At the ML-r2SCAN+rVV10 with HSE06 band edges level, an orthorhombic LaFeO3(100)/cubic Si(111) junction, fit 3 shows a valence-band offset (film minus the substrate) of -2.26 eV.
At the ML-r2SCAN+rVV10 with HSE06 band edges level, C2/m HgCdO2(11-1) on P63mc CuI(10-10) shows a valence-band offset (film minus the substrate) of -1.29 eV.
According to ML-r2SCAN+rVV10 with HSE06 band edges, P63mc ZnS(0001)B [4H polytype] on I4/mmm Ba2HfS4(110) has a valence-band offset (film minus the substrate) of -0.15 eV.
According to ML-r2SCAN+rVV10 with HSE06 band edges, a cubic AgBr(100)/TiO2(110) [P42/mnm] junction has a valence-band offset (film minus the substrate) of 2.10 eV.
At the ML-r2SCAN+rVV10 with HSE06 band edges level, an orthorhombic Si2CN4(100)/rhombohedral Th3N4(0001) junction shows a valence-band offset (film minus the substrate) of -1.52 eV.
According to ML-r2SCAN+rVV10 with HSE06 band edges, a cubic K2SiF6(110)/zinc-blende BN(110) junction has a valence-band offset (film minus the substrate) of -4.00 eV.
According to ML-r2SCAN+rVV10 with HSE06 band edges, Fm-3m SnTe(100) on Pm-3m RbAu(110) has a valence-band offset (film minus the substrate) of 0.38 eV.
At the ML-r2SCAN+rVV10 with HSE06 band edges level, a hexagonal BaAgP(0001)/hexagonal ScAl3C3(10-14) junction, fit 2 shows a valence-band offset (film minus the substrate) of 0.48 eV.
At the ML-r2SCAN+rVV10 with HSE06 band edges level, an orthorhombic Sr2Ta2O7(010)/tetragonal BaTiO3(100) junction shows a valence-band offset (film minus the substrate) of -1.03 eV.
At the ML-r2SCAN+rVV10 with HSE06 band edges level, a cubic SrCl2(111)/rhombohedral RhF3(11-20) junction shows a valence-band offset (film minus the substrate) of -0.35 eV.
According to ML-r2SCAN+rVV10 with HSE06 band edges, a NaCl-type KI(110)/monoclinic Ga2O3(100) junction, fit 2 has a valence-band offset (film minus the substrate) of 1.63 eV.
At the ML-r2SCAN+rVV10 with HSE06 band edges level, R-3m Bi2Te2Se(0001) on Cmce Ba2PdF6(100), fit 2 shows a valence-band offset (film minus the substrate) of 2.20 eV.